Crystal & Symmetry & Case & Functional & Result \\
\hline
HgZnS₂ & Pmn2₁ & - & ML-DFT-r2SCAN & hole eff. mass 0.7 m_e \\
amorphous magnesium silicon lanthanum oxide (Mg₀.₅₃Si₀.₄₁La₀.₀₆O₁.₄₄) & - & - & an ML model of a learned potential & mass per unit volume 3.0 g cm⁻³ \\
Li3Y5Si3Ag2Pb2O20 & P63/mmc & - & ML-DFT-r2SCAN & Tr(κL)/3 of the isotopically pure material at 300 K (BTE, r2SCAN functional) 2.4 W/m·K \\
Sr₂Ca₂As₃(010) surface & C2/m & from the bulk band edges & ML-DFT-r2SCAN & ionization potential (IP) 3.5 eV \\